Ra₂ScAsO₆ (No. 225), neutral O-site vacancy (V_O), oxygen-rich environment; ML-DFT (r2SCAN); energy of formation: 4.2 eV